β-PbF2(110) grown on β-Ba2TiO4(10-1) | ML-r2SCAN+rVV10 with HSE06 band edges | valence band discontinuity ΔEv (positive if higher in PbF2) -0.56 eV
Pbcn Rh2O3(010) on P63mc GaN(10-10) | ML-r2SCAN+rVV10 with HSE06 band edges | valence band discontinuity ΔEv (positive if higher in Rh2O3) 0.26 eV